Within ML-r2SCAN+rVV10, Ca₄PSe₂Br in P2/m, no. 10 is found to have a hole eff. mass of 0.91 m0. Within ML-r2SCAN+rVV10, Cd₂₈O₅S₂₃ in P-4m2, no. 115 is found to have a hole eff. mass of 1.50 m0.